amorphous (ZrO2)0.513(Y2O3)0.147(Ta2O5)0.135(HfO2)0.205 by ML-r2SCAN with HSE06's shift (remark: a learned potential made the glass; this method failed a lab check) → predicted Tauc gap 4.99 eV